Approximate values from a learned model for real and hypothetical materials (not first-principles results).

crystal  space group  system  functional  remark  result
Ba2Fe2As4O11  I4/mcm, tetragonal  -  ML-r²SCAN+U and HSE06  -  high-frequency dielectric constant 3.7
Be7Zn6Cd9S22  P-1, triclinic  -  ML-r²SCAN  -  hole effective mass 1.3 m_e
Mg8Ga15ZrO32  R-3m  -  ML-GGA-PBEsol  -  elastic shear modulus 78 GPa
(301) SrLi2Te2 surface  Pnma, orthorhombic  from the bulk band edges  ML-HSE  -  valence band maximum below the vacuum level 4.9 eV
non-crystalline GaS3  -  -  an ML model of a learned potential  -  ρ_mass 2.6 g/cm3
K4CePuNp4S12  P-6m2  -  ML-HSE  -  predicted energy band gap 1.5 eV
(100) B2S3 surface  Imm2, orthorhombic  from the bulk band edges  ML-r²SCAN  -  valence band maximum below the vacuum level 6.1 eV
Rb4Tc6S13  C2/c, monoclinic  -  ML-HSE  -  predicted energy band gap 1.8 eV
Pb (001) on top of LiCl (110)  -  -  ML-r²SCAN+rVV10 with HSE06 band edges  -  n-type barrier height 3.8 eV
KLiBr2  Cmcm  -  ML-HSE  -  predicted energy band gap 5.6 eV
Y5SiSe4  P4/m, tetragonal  -  ML-r²SCAN  -  E_f -1.9 eV per atom
AuMo2SbO9  C2/c, monoclinic  Sb-on-Au antisite defect  ML-DD-RSH-CAM  further charges may be stable  ε(0/-) − E_v 3.2 eV
La0.5Si0.5O1.5N0.17/4H-SiC insulator-semiconductor interface  -  -  ML-r²SCAN with hybrid band edges  a learned potential made the glass; this method failed a lab check  conduction band offset (barrier for electrons) 1.6 eV
non-crystalline SbS (atomic ratio Sb:S = 65:35)  -  -  an ML model of a learned potential  -  ρ_mass 5.1 g/cm3
bilayer V2S  -  -  ML-r²SCAN+rVV10  this method failed a lab check  separation energy per unit area 0.52 J/m²
glassy S-Sb-Si (43 at.% Sb and 8 at.% Si, balance S)  -  -  ML-r²SCAN+D3  a learned potential made the glass  predicted energy gap excluding band tails 1.6 eV